Machine-learning estimates for real and hypothetical materials (not first-principles results)

Calculations on Cs6Ge2N12O11 (space group P2_1/c, No. 14) with ML-hybrid DFT (HSE06) yield a predicted band gap of 4.7 eV.
Calculations on Sr2Sc2B4S11 (space group P-1) with ML-DD-r2SCANH with spin-orbit coupling yield a predicted band gap of 3.5 eV.
Calculations on Sn3HgCs2Se8 (space group P2_12_12_1, No. 19) with ML-hybrid DFT (HSE06) yield a predicted band gap of 2.2 eV.
With ML-hybrid DFT (HSE06), we obtain for Rh2Cr3O12 (space group P4/nmm, No. 129) a predicted band gap of 0.7 eV.
With ML-hybrid DFT (HSE06), we obtain for CaPF (space group C2/m) a predicted band gap of 0.1 eV.
With ML-hybrid DFT (HSE06), we obtain for MnKAs3O9 (space group Pnma, No. 62) a predicted band gap of 3.4 eV.
Calculations on HgCu2HfCaBaO6 (space group P-1, No. 2) with an ML model of an optimally tuned hybrid with spin-orbit coupling yield a predicted band gap of 3.3 eV.
Calculations on ThCuLi2Cl8 (space group P-1, No. 2) with ML-hybrid DFT (HSE06) yield a predicted band gap of 3.0 eV.
Calculations on sulphur trioxide (SO3) (space group P2_13, No. 198) with ML-hybrid DFT (HSE06) yield a predicted band gap of 7.5 eV.
With ML-hybrid DFT (HSE06), we obtain for barium tungstate (BaWO4) (space group I4/m, No. 87) a predicted band gap of 6.4 eV.
Calculations on Mg2SiSe2S2 (space group P-1) with ML-G0W0 with spin-orbit coupling yield a predicted band gap of 4.1 eV.
With ML-hybrid DFT (HSE06), we obtain for CrScTeO6 (space group P-31c, No. 163) a predicted band gap of 4.3 eV.
Calculations on NbTiPbCsS6 (space group Fmm2, No. 42) with ML-hybrid DFT (HSE06) yield a predicted band gap of 1.4 eV.
Calculations on SnMgCuAgSe4 (space group Pc, No. 7) with ML-DD-r2SCANH with spin-orbit coupling yield a predicted band gap of 1.2 eV.
Calculations on Rb3ScBr6 (space group P21/c) with ML-hybrid DFT (HSE06) yield a predicted band gap of 4.8 eV.
With ML-hybrid DFT (HSE06), we obtain for barium hypophosphite (Ba(H2PO2)2) (space group Ccce, No. 68) a predicted band gap of 6.7 eV.
Calculations on Sc7HfZr4 (space group P2/c) with ML-hybrid DFT (HSE06) yield a predicted band gap of 0.0 eV.
With ML-G0W0 with spin-orbit coupling, we obtain for CsZnSb (space group P63/mmc) a predicted band gap of 1.1 eV.
With ML-DD-r2SCANH with spin-orbit coupling, we obtain for Sc4La2O9 (space group C2/m, No. 12) a predicted band gap of 5.8 eV.
With ML-hybrid DFT (HSE06), we obtain for Mo2NbKSi6N12 (space group P-62m, No. 189) a predicted band gap of 2.2 eV.
Calculations on AlCoMgO4 (space group P4_122, No. 91) with ML-hybrid DFT (HSE06) yield a predicted band gap of 4.5 eV.
With ML-GW (G₀W₀@r2SCAN), we obtain for Ca3SO6 (space group R-3, No. 148) a predicted band gap of 7.3 eV.
With ML-hybrid DFT (HSE06), we obtain for CoNb3F8 (space group P1) a predicted band gap of 1.4 eV.
With ML-hybrid DFT (HSE06), we obtain for BaSr2O3 (space group Fddd, No. 70) a predicted band gap of 4.2 eV.